Neural-network predictions for possibly hypothetical materials

We ran ML-r2SCAN+rVV10 on Cs2MgCdBi2 [P-4m2] and found that its hole mass is 0.47 m_e.

We ran ML-DFT (r2SCAN) on tetragonal HgBeS2 [P4/mbm] and found that its hole mass is 0.71 m_e.

We ran ML-r2SCAN+rVV10 on triclinic AgGd(IO3)4 [P-1] and found that its hole mass is 10.1 m_e.

When melilite-type Ca2ZnGe2O7 is calculated with ML-DFT (r2SCAN), the hole mass is 4.0 m_e.

We ran ML-r2SCAN+rVV10 on monoclinic CaMnBeP2 [P21/c] and found that its hole mass is 0.88 m_e.

We ran ML-DFT (r2SCAN) on monoclinic CsRb7Al8O16 [Cc] and found that its hole mass is 13.5 m_e.

We ran ML-r2SCAN, averaged at 300 K, over all directions on SnWO4 [Pnna] and found that its mean hole mass is 2.39 mₑ.

When monoclinic SrLi2CuF6 [P21/c] is calculated with ML-DFT (r2SCAN), the hole mass is 36 m_e.

We ran ML-DFT (r2SCAN) on Sr2BiV2O7(PO4) [P21/c] and found that its hole mass is 5.8 m_e.

We ran ML-r2SCAN+rVV10 on monoclinic C10H12Nd2O14 [P21] and found that its hole mass is 8.1 m_e.

We ran ML-r2SCAN+rVV10 on trigonal Cs2NaH5 [P-3m1] and found that its hole mass is 1.58 m_e.

We ran ML-DFT (r2SCAN) on monoclinic BaMgWF7 [Pm] and found that its hole mass is 29.3 m_e.

When rhombohedral Y3Ag4AlS8 [R-3m] is calculated with ML-r2SCAN+rVV10, the hole mass is 0.64 m_e.

We ran ML-r2SCAN+rVV10 on monoclinic Tl4NpSe4 [C2/m] and found that its hole mass is 0.91 m_e.

When monoclinic Na12SbP2N9 [Cc] is calculated with ML-DFT (r2SCAN), the hole mass is 8.0 m_e.

We ran ML-r2SCAN+rVV10 on monoclinic CoP2S6 [C2] and found that its hole mass is 1.80 m_e.

We ran ML-DFT (r2SCAN) on orthorhombic Ba(OH)F [Pmn21] and found that its hole mass is 5.0 m_e.

We ran ML-r2SCAN+rVV10, without spin-orbit coupling, averaged at 300 K, over all directions on monoclinic Si2Te9Ru [C2] and found that its mean hole mass is 0.69 mₑ.

We ran ML-DFT (r2SCAN) on monoclinic NaLi3In4Ag4F20 [Pm] and found that its hole mass is 18.3 m_e.

When orthorhombic PrSiP3 [Pna21] is calculated with ML-DFT (r2SCAN), the hole mass is 0.89 m_e.

We ran ML-r2SCAN+rVV10 on trigonal ZrInAgC3O10 [P32] and found that its hole mass is 13.2 m_e.

When Sr3Sn2As4 [P21/c] is calculated with ML-r2SCAN+rVV10, the hole mass is 0.71 m_e.

When trigonal CsNaPtF6 [P312] is calculated with ML-DFT (r2SCAN), the hole mass is 27.5 m_e.

When CsTlBr4 [Pnma] is calculated with ML-r2SCAN+U+rVV10, the hole mass is 3.00 m_e.

When monoclinic Zr3TeO8 [P21/c] is calculated with ML-DFT (r2SCAN), the hole mass is 3.13 m_e.

We ran ML-r2SCAN+rVV10 on tetragonal Ca4Bi2S [I4/mmm] and found that its hole mass is 0.40 m_e.

We ran ML-r2SCAN+rVV10 on triclinic PbTe23S12O84 [P1] and found that its hole mass is 7.8 m_e.

We ran ML-DFT (r2SCAN) on Mg2CdTeO6 [P1] and found that its hole mass is 4.9 m_e.

We ran ML-r2SCAN+rVV10 on monoclinic La9CdBi3Se10 [P21] and found that its hole mass is 0.68 m_e.

When C3H5N9O3 [P21] is calculated with ML-r2SCAN+U, the hole mass is 11.3 m_e.

When rhombohedral YAl6AgPo2S9 [R-3m] is calculated with ML-r2SCAN+rVV10, the hole mass is 1.12 m_e.

When rhombohedral BaMgNBr [R3m] is calculated with ML-r2SCAN+rVV10, the hole mass is 3.4 m_e.